{"formula": "orthorhombic MgK₂O₂", "sg": "Immm, No. 71", "xc": "ML-r2SCAN+U", "bulk modulus K [GPa]": 46.9}
{"formula": "triclinic C₁₈H₂₀P₄O₄", "sg": "P1, No. 1", "xc": "ML-r2SCAN+rVV10", "conduction-band effective mass [mₑ]": 4.3}
{"formula": "tetragonal Ga₂NAs", "sg": "P4̄m2, No. 115", "xc": "ML-r2SCAN+rVV10, quasi-harmonic to first order", "r²SCAN orientation-averaged coefficient of linear thermal expansion at 300 K [ppm/K]": 5.8}
{"formula": "rhombohedral Mn₇V₆", "sg": "R3̄m, No. 166", "case": "(011̄8) slab", "xc": "ML-RPBE", "E_ads of CO (RPBE) [eV]": -2.26}
{"formula": "Hf", "sg": "P6/mmm", "case": "dilute Ba solute", "xc": "ML-r²SCAN", "solution energy relative to the elemental solute [eV]": 3.09}
{"formula": "Cs2Ga2Ni2AgF18", "sg": "P1", "xc": "ML-r2SCAN+U", "predicted band gap Eg [eV]": 0.77}
{"formula": "glassy HfZrAlLuOx (Hf:Zr:Al:Lu = 70:12:10:8)", "xc": "ML-r2SCAN+rVV10", "remark": "a learned potential made the glass", "elastic modulus [GPa]": 147}
{"formula": "monoclinic Th₂CeBa₃N₆", "sg": "C2/m, No. 12", "xc": "ML-r²SCAN", "formation energy from the elements [eV/atom]": -1.36}
{"formula": "cubic BaSe", "sg": "Fm3̄m, No. 225", "case": "Se vacancy (V_Se) diffusion, ion charge: -2, path: the easiest", "xc": "ML-r2SCAN+rVV10 on a learned potential's paths", "migration energy [eV]": 1.60}
{"formula": "glassy AlTiNbOx (Al:Ti:Nb = 42:39:19)", "xc": "ML-r2SCAN with HSE06's shift", "remark": "a learned potential made the glass; this method failed a lab check", "predicted Tauc band gap [eV]": 4.19}
{"formula": "tetragonal Mo₂TmNaO₈", "sg": "P4/nnc, No. 126", "case": "T/K = 300", "xc": "ML-r2SCAN+U", "isotope-pure lattice thermal conductivity (LTC) [W/m·K]": 1.74}
{"formula": "triclinic WCr₂O₇", "sg": "P1̄, No. 2", "xc": "ML-r2SCAN+rVV10", "formation energy from the elements [eV/atom]": -2.18}
{"formula": "β-Ga₁.₇₅In₀.₂₅O₃/β-Ga₁.₂₅Al₀.₇₅O₃ heterojunction, strained to β-Al₀.₅Ga₁.₅O₃ (010)", "xc": "an ML model of a dielectric-dependent hybrid with spin–orbit coupling", "remark": "this method failed a lab check", "valence-band edge of β-In₀.₂₅Ga₁.₇₅O₃ above that of β-Al₀.₇₅Ga₁.₂₅O₃ [eV]": -0.03}
{"formula": "rhombohedral Rh₃Fe₂CuS₈", "sg": "R3m, No. 160", "case": "Rh_Cu, at the chemical potential limit most favorable to the defect", "xc": "ML-r2SCAN with HSE06 band edges", "remark": "further charges may be stable", "defect formation energy at mid-gap [eV]": 0.61}
{"formula": "Na3SbO3", "sg": "I-43m", "case": "Br on O's site", "xc": "ML-HSE06", "remark": "further charges may be stable", "E(0/-) - E_VBM [eV]": 2.98}
{"formula": "Ga₀.₅Al₀.₅Sb/Al₀.₀₆₂₅In₀.₉₃₇₅As heterojunction, strained to GaSb (001)", "xc": "ML-HSE06 with spin–orbit coupling", "remark": "this method failed a lab check", "conduction-band edge of In₀.₉₃₇₅Al₀.₀₆₂₅As above that of Al₀.₅Ga₀.₅Sb [eV]": -1.23}
{"formula": "Ca9ScZn6IrO19", "sg": "P21/c", "xc": "ML-r²SCAN", "rigidity modulus [GPa]": 57}
{"formula": "rhombohedral Bi₂Se₃(0001)/cubic ScNiBi(110) heterostructure", "xc": "ML-r2SCAN+rVV10 with HSE06 band edges", "valence-band edge of Bi₂Se₃ above that of ScNiBi [eV]": -1.08}
{"formula": "monoclinic TaBr₅", "sg": "C2/m, No. 12", "xc": "ML-r2SCAN+rVV10", "conduction-band effective mass [mₑ]": 2.20}
{"formula": "hexagonal Zr₅CP₃", "sg": "P6₃/mcm, No. 193", "xc": "ML-r²SCAN", "remark": "without LO-TO splitting", "highest Γ-point phonon frequency [cm-1]": 590}
{"formula": "Li(110) on LaScO3(100) (orthorhombic perovskite structure)", "xc": "ML-r2SCAN+rVV10", "remark": "this method failed a lab check", "work of interfacial separation per unit area [J m⁻²]": 1.22}
{"formula": "Ce(001)/WB(112) interface", "xc": "ML-r2SCAN+rVV10", "remark": "this method failed a lab check", "work of interfacial separation per unit area [J m⁻²]": 3.42}
{"formula": "Sc2ZrO5", "sg": "Pnma", "xc": "ML-r²SCAN", "valence-band hole effective mass [mₑ]": 1.93}
{"formula": "monoclinic Ga₇Mg₃B₇Sb₁₆", "sg": "P2₁, No. 4", "case": "Li_Ga", "xc": "an ML model of the study of a defect (r2SCAN, against HSE06's band edges)", "remark": "further charges may be stable", "formation energy of the defect with the Fermi level at mid-gap, under growth conditions that favour it [eV]": 0.84}